Estimates, from a fitted model

Columns: ML-estimated shear modulus μ [GPa]; ML-estimated room-temperature thermal conductivity [W/m·K]; ML-estimated Debye temperature θ_D [K]; ML-estimated highest phonon frequency [meV]; ML-estimated bulk modulus [GPa]
Cr2NbVO8 | 77 3.81 560 112 118
Al0.8Co6.32W0.836Mo0.044 | 101 20.0 460 38.8 209
CaO2 | 56 5.5 560 111 109
Te0.83Se0.17 | 15.2 1.29 150 20.8 19.6
Yb2Te3 | 20.3 1.16 170 17.2 48.1
AlB2Pd2 | 73 27.7 390 92.5 188
Al0.3Re0.7Si [No. 198] | 132 17.8 500 59.0 225
Ce2EuSi2 [No. 127] | 31.9 1.62 230 35.9 49.6
Ga7Co2Sb3 [No. 15] | 45.6 14.2 290 33.4 85
ZrMg0.14B1.86 | 200 70 850 95.4 211
Ga2CuO4 | 70 6.2 520 89.9 181
B3Fe5 | 125 24.3 640 82.5 230
Pd2Ni3F14 | 33.9 3.59 360 73.5 47.3
Ni2PtC | 69 20.1 320 82.6 221
BeGeH6 | 13.7 4.91 390 258 13.8
Se6Fe23 | 37.9 5.3 280 39.1 111
Ag3Ge | 28.1 47.6 220 21.0 98
Hf0.8Ti0.2C0.97 | 189 32.4 590 77.3 237
Bi0.01Ge0.343Mg2Si0.147Sn0.5 | 38.5 2.89 400 33.4 48.0
Ti3Al1.1B1.26C0.54 [No. 194] | 111 27.4 660 98.2 146
Ho2In3Sb3As2 | 26.5 3.41 210 25.3 61
AlBNi | 85 40.8 580 82.4 175
Pt(MnB)2 | 93 15.0 410 85.5 189
GeCdCo | 49.5 26.3 320 34.2 104